Machine-learning estimates, not calculations

{"compound": "4H-silicon carbide", "system": "diffusion of interstitial P, singly positive", "method": "ML-HSE06", "migration barrier [eV]": 1.75}
{"compound": "HfO2", "space_group": "Pca21", "system": "N migration by the interstitial mechanism, polar orthorhombic, charge -3", "method": "ML-estimated HSE06", "migration barrier [eV]": 1.32}
{"compound": "α-Al2O3", "space_group": "R-3c", "system": "Fe on Al's site next to Mg on Al's site", "method": "ML-predicted HSE06", "remark": "shallow levels aren't counted", "ε(+1/0) − E_v [eV]": 0.85}